Crystal & Space group & Theory & ρλ along the worst axis [×10⁻¹⁶ Ω m²] \\
\hline
Nb10Ga3Sn3 & Fmm2 & ML-r²SCAN & 29.8 \\
rhombohedral Ba4La3NdTe8 & R-3m & ML-r2SCAN+rVV10 & 28.0 \\
tetragonal ScRu4ZnBi2 & P4/mmm & ML-r²SCAN & 18.4 \\
orthorhombic Cu2SbSe3 & Cmc21 & ML-r2SCAN+rVV10 & 40.5 \\
orthorhombic Ta11Nb3Fe3Mo24Ir & Immm & ML-r²SCAN & 18.2 \\
LaAg3Al2 & P-6m2 & ML-r²SCAN & 16.1 \\
tetragonal CeNiPb & I41md & ML-r²SCAN & 41.9 \\
Ag2SbSe3 & Cmc21 & ML-r2SCAN+rVV10 & 61 \\
Y2CuAu7 & P4mm & ML-r²SCAN & 19.0 \\
ZrTa2O & Cmcm & ML-r²SCAN & 21.5 \\
Ba2MgCu2 & R-3m & ML-r2SCAN+rVV10 & 32.2 \\
ZrTa2Nb & P4/mmm & ML-r²SCAN & 7.5 \\
tetragonal MgHfCa2 & P4/mmm & ML-r²SCAN & 39.0 \\
YAu6Ru4 & Cmcm & ML-r²SCAN & 38.1 \\
tetragonal V5Se4Mn & P4/mmm & ML-r²SCAN & 171 \\
Sr2Ag3Tl & Fmmm & ML-r²SCAN & 26.0 \\
tetragonal Al2PdGa & P4/mmm & ML-r²SCAN & 10.8 \\
orthorhombic BaAg4N & Pmm2 & ML-r²SCAN & 47.2 \\
tetragonal La3Ho3VFeBi10 & P-4m2 & ML-r2SCAN+rVV10 & 169 \\
monoclinic CoSi64 & P21/m & ML-r²SCAN & 274 \\
tetragonal Al3VFe4 & P4/mmm & ML-r²SCAN & 42.2 \\
MoPtP2 & P63/mmc & ML-r²SCAN & 28.3 \\
tetragonal Ni15AlSn4 & P4/mmm & ML-r²SCAN & 42.9 \\
monoclinic PdY3Zn & C2/m & ML-r²SCAN & 43.6 \\
tetragonal Hf5ZnFe6PtRh & P4/mmm & ML-r²SCAN & 41.6 \\
YRh2Pd10 & Fmmm & ML-r²SCAN & 15.9 \\
SrScGaTa & Amm2 & ML-r²SCAN & 78 \\
monoclinic Sc2Zn14PdRh12 & Cm & ML-r²SCAN & 23.3 \\
ZrPt9Al2 & P4/mmm & ML-r²SCAN & 18.4 \\
hexagonal Zr6BiAs2Te3 & P-62m & ML-r2SCAN+rVV10 & 58 \\
GdRhZn3 & I4mm & ML-r²SCAN & 18.4 \\
Tb18CuAl5 & P-62m & ML-r²SCAN & 44.5 \\